Machine-learning estimates, not calculations

Formula; Space group; Case; Functional; Migration barrier [eV]
SiC; P63mc; vanadium migration by the vacancy mechanism, 4H, on Si's site, paired with a vacancy of Si, charge 0; estimated r²SCAN; 4.89